Q: What does ML-HSE06 give for CsCu2Se4Ta (Ama2)?
A: The estimated energy band gap is 2.65 eV.

Task: estimate the ML-HSE06 result for O8S2Te (C2/c).
Answer: estimated energy band gap 5.06 eV

Q: What does an ML model of an optimally tuned hybrid with spin-orbit coupling give for S3TeZn4 (P-43m)?
A: The estimated energy band gap is 2.73 eV.

Task: estimate the ML-HSE06 result for As2Np4Po4Te11 (P2/c).
Answer: estimated energy band gap 0.32 eV